Estimated by a model fitted to DFT

{"compound": "monoclinic HfO2", "system": "nearest-neighbor Hf(O)–Be(i) pair", "method": "ML-predicted DFT-HSE06", "Eb (Hf(O)^{••••} + Be(i)^{••} ⇌ (Hf(O)-Be(i))^{••••••}, positive if bound) [eV]": -1.07}
{"compound": "3C-SiC", "space_group": "F-43m", "system": "Be on C's site next to S on C's site", "method": "ML-DFT-HSE06", "Eb (Fermi energy at the conduction band edge, positive if bound) [eV]": 1.89}
{"compound": "corundum (Al2O3)", "system": "nearest-neighbor Be(Al)–Cl(i) pair", "method": "ML-DFT-HSE06", "Eb (Be(Al)′ + Cl(i)^{×} ⇌ (Be(Al)-Cl(i))′, positive if bound) [eV]": 0.82}